Estimates, from a fitted model

Columns: ML-estimated fundamental band gap [eV]; ML-estimated Debye temperature [K]
TiNdCuS<sub>3</sub>: 0.71, 328
Tl9SbSe6: 0.69, 109
KTiB<sub>3</sub>O<sub>7</sub>: 3.7, 513
SnBrCl: 3.5, 149
PSBr (Pnma): 2.8, 167
As2Bi9Pb3O20I3: 2.5, 199
CdLaAlTe<sub>4</sub>: 1.5, 177
CuIn<sub>0.4</sub>Al<sub>0.6</sub>Se<sub>2</sub>: 1.8, 250
LuBa2O4: 2.3, 305
Nd0.3Al1.7O3: 6.7, 727
EuSb0.03As0.97S4: 1.8, 217
Sn<sub>3</sub>MoO<sub>6</sub>: 2.3, 230
Sr<sub>2</sub>VO<sub>2</sub>Cu<sub>2</sub>Se<sub>2</sub>: 1.2, 250
BaCuS<sub>3</sub>Tm: 2.4, 272
Tl2SrSe2O8: 4.2, 220
Sr<sub>3</sub>Bi<sub>1.06</sub>Cs<sub>0.097</sub>N<sub>0.873</sub>O<sub>0.05</sub> (Pm-3m): 0.8, 247